Surrogate-model predictions

1. cubic niobium carbide (100) grown on cubic YbIn(111): ML-predicted r2SCAN+rVV10 work of separation 1.77 J m-2
2. cubic zirconium dodecaboride (100) grown on cubic niobium carbide (100): ML-predicted r2SCAN+rVV10 work of separation 3.28 J m-2
3. hexagonal zirconium diboride (0001) grown on cubic TiIr₃(111): ML-predicted r2SCAN+rVV10 work of separation 5.95 J m-2
4. orthorhombic LaRh(001) grown on hexagonal vanadium diboride (101̄1): ML-predicted r2SCAN+rVV10 work of separation 2.48 J m-2
5. Fm-3m TaN(100) on I-42m Cu2CdGeTe4(001): ML-predicted r2SCAN+rVV10 (remark: this method failed a lab check: work of separation) work of separation 1.14 J m-2
6. Pm-3m PrMg(100) on P63/mmc NiSb(10-10): ML-predicted r2SCAN+rVV10 work of separation 2.54 J m-2
7. P63/mmc Ti2AlN(0001) on I-42m Cu2CdSnTe4(001): ML-predicted r2SCAN+rVV10 (remark: this method failed a lab check: work of separation) work of separation 2.66 J m-2
8. hexagonal manganese bismuth (101̄0) grown on hexagonal Nb₃S₄(101̄0): ML-predicted r2SCAN+rVV10 work of separation 1.07 J m-2
9. P4/nmm LaSF(101) on I4/mmm Ba3In2O6(001): ML-predicted r2SCAN+rVV10 work of separation 0.9 J m-2
10. hexagonal cobalt(101̄0) grown on silica(100) [I4̄2d]: ML-predicted r2SCAN+rVV10 (remark: this method failed a lab check: work of separation) work of separation 1.97 J m-2
11. Pm-3m HfRu(100) on Fm-3m SnF3(100): ML-predicted r2SCAN+rVV10 (remark: this method failed a lab check: work of separation) work of separation 4.04 J m-2
12. P-31c Ti3O(0001) on Fm-3m PtSn2(111): ML-predicted r2SCAN+rVV10 work of separation 2.77 J m-2
13. cubic iridium(100) grown on tetragonal calcium molybdate (101): ML-predicted r2SCAN+rVV10 (remark: this method failed a lab check: work of separation) work of separation 0.93 J m-2
14. tetragonal magnesium fluoride (101) grown on orthorhombic neodymium gallate (110): ML-predicted r2SCAN+rVV10 work of separation 1.42 J m-2
15. tetragonal tantalum dioxide (110) grown on cubic erbium arsenide (100): ML-predicted r2SCAN+rVV10 work of separation 1.4 J m-2
16. P63/mmc Mg(0001) on Pm-3m HoRh(110): ML-predicted r2SCAN+rVV10 work of separation 1.91 J m-2
17. cubic thorium monophosphide (100) grown on cubic LaPd₃(110): ML-predicted r2SCAN+rVV10 work of separation 2.65 J m-2
18. P4/mmm FePd(001) on Cmcm Pd3Te2(010): ML-predicted r2SCAN+rVV10 work of separation 3.13 J m-2
19. tetragonal ditantalum boride (001) grown on tetragonal iron platinum (001): ML-predicted r2SCAN+rVV10 work of separation 5.34 J m-2
20. tetragonal titanium diantimonide (110) grown on rhombohedral PdCoO₂(0001): ML-predicted r2SCAN+rVV10 work of separation 4.08 J m-2
21. I4/mmm CaO2(001) on Pmn21 Te2SO7(010): ML-predicted r2SCAN+rVV10 work of separation 0.22 J m-2
22. hexagonal niobium nitride (101̄1) grown on rhombohedral CaPdF₆(112̄0): ML-predicted r2SCAN+rVV10 (remark: this method failed a lab check: work of separation) work of separation 4.64 J m-2
23. hexagonal Ta₂GaC(0001) grown on hexagonal molybdenum mononitride (112̄0): ML-predicted r2SCAN+rVV10 work of separation 4.56 J m-2
24. tetragonal Nb₃Si₂(111) grown on tetragonal titanium trialuminide (001): ML-predicted r2SCAN+rVV10 work of separation 3.41 J m-2
25. tetragonal Y₂BiO₂(101) grown on cubic LuPd(110): ML-predicted r2SCAN+rVV10 work of separation 1.9 J m-2
26. hexagonal zirconium diboride (0001) grown on cubic TbZn(111): ML-predicted r2SCAN+rVV10 work of separation 3.68 J m-2
27. cubic copper(110) grown on hexagonal barium aluminate (0001): ML-predicted r2SCAN+rVV10 (remark: this method failed a lab check: work of separation) work of separation 1.44 J m-2
28. NiAl(110) on SrMoO4(001) (scheelite structure): ML-predicted r2SCAN+rVV10 (remark: this method failed a lab check: a work of adhesion's change between two substrates) work of separation 0.56 J m-2
29. baddeleyite-type hafnium oxide (111)/lead(111) interface: ML-predicted r2SCAN+rVV10 (remark: this method failed a lab check: a work of adhesion's change between two substrates) work of separation 0.46 J m-2
30. cubic cadmium sulfide (100) grown on cubic cadmium selenide (100): ML-predicted r2SCAN+rVV10 work of separation 0.93 J m-2
31. P-3m1 TiSe2(0001) on Pm-3m NbO(100): ML-predicted r2SCAN+rVV10 work of separation 1.94 J m-2
32. orthorhombic titanium digermanide (001) grown on cubic strontium sulfide (100): ML-predicted r2SCAN+rVV10 (remark: this method failed a lab check: work of separation) work of separation 0.78 J m-2